an ML model of a learned potential predicts that Si24.4Mg12Y1.1O62.5 glass has a density of 2.5 g/cm³.
an ML model of a learned potential gives SiSe glass (atomic ratio Si:Se = 24:76) a density of 3.3 g/cm³.
an ML model of a learned potential gives GaGeS glass (atomic ratio Ga:Ge:S = 21:47:32) a density of 4.1 g/cm³.
an ML model of a learned potential predicts that GeSbTe glass (atomic ratio Ge:Sb:Te = 22:20:58) has a density of 5.8 g/cm³.
an ML model of a learned potential predicts that GeSbSe glass (atomic ratio Ge:Sb:Se = 33:7:60) has a density of 4.5 g/cm³.
an ML model of a learned potential predicts that Si–Al–O–N glass (27.5 at.% Si, 9.7 at.% Al, 49.7 at.% O and 13.2 at.% N) has a density of 2.5 g/cm³.
an ML model of a learned potential gives amorphous Ti55Si45 oxide a density of 3.1 g/cm³.
an ML model of a learned potential predicts that Ge16.6Si14.2Sr3.8O65.4 glass has a density of 3.0 g/cm³.
an ML model of a learned potential predicts that amorphous Al46Sc30Si24 oxide has a density of 3.0 g/cm³.
an ML model of a learned potential predicts that amorphous Si80Al16Y4 oxide has a density of 2.3 g/cm³.
an ML model of a learned potential predicts that amorphous Ge25As11Se64 has a density of 4.0 g/cm³.
an ML model of a learned potential gives amorphous S59As32Ga9 a density of 3.1 g/cm³.
an ML model of a learned potential gives Al15.9Y15.5Ta4.2Si2.3O62.1 glass a density of 4.7 g/cm³.
an ML model of a learned potential predicts that amorphous Sr62Si31Y7 oxide has a density of 4.0 g/cm³.
an ML model of a learned potential predicts that Si–Sc–O–N glass (33.4 at.% Si, 2.9 at.% Sc, 49.1 at.% O and 14.7 at.% N) has a density of 2.5 g/cm³.
an ML model of a learned potential predicts that GeSiAsS glass (atomic ratio Ge:Si:As:S = 20:4:31:45) has a density of 3.2 g/cm³.